# Surrogate-model predictions for known or invented materials

We ran ML-r²SCAN on triclinic NaH$_3$As$_4$O$_{12}$ [P1] and found that its effective mass of a hole (m*$_h$) is 13 m₀.
When NaCoF4 [C2/c] is calculated with ML-r²SCAN, the effective mass of a hole (m*$_h$) is 13 m₀.
When monoclinic BiNaCs$_2$Br$_6$ [P2$_1$/c] is calculated with ML-r2SCAN+rVV10, the effective mass of a hole (m*$_h$) is 4 m₀.
When rhombohedral TlAl(CO$_3$)$_2$ [R$\bar{3}$, no. 148] is calculated with ML-r²SCAN, the effective mass of a hole (m*$_h$) is 4 m₀.
We ran ML-r²SCAN on tetragonal Cs$_4$KSiBiAs$_2$ [I-4] and found that its effective mass of a hole (m*$_h$) is 2.8 m₀.
We ran ML-r²SCAN on orthorhombic ZrMgSeO$_6$ [C222$_1$] and found that its effective mass of a hole (m*$_h$) is 3.0 m₀.
When monoclinic CuBaCl$_5$ [Cc] is calculated with ML-r2SCAN+U+rVV10, the effective mass of a hole (m*$_h$) is 5 m₀.
We ran ML-r2SCAN+rVV10 on monoclinic FrAsCl$_6$ [C2/c] and found that its effective mass of a hole (m*$_h$) is 5 m₀.
When K2Co3HgPdBr12 [C2/m] is calculated with ML-r2SCAN+rVV10, the effective mass of a hole (m*$_h$) is 4 m₀.
We ran ML-r²SCAN on monoclinic K$_4$Si$_2$O$_{19}$B$_8$H$_2$ [C2/c] and found that its effective mass of a hole (m*$_h$) is 20 m₀.
When monoclinic CaAg$_2$SiF$_8$ [P2/m, no. 10] is calculated with ML-r²SCAN, the effective mass of a hole (m*$_h$) is 9 m₀.
When tetragonal BiSbTeS$_2$ [P-4m2] is calculated with ML-r2SCAN+rVV10, the effective mass of a hole (m*$_h$) is 0.32 m₀.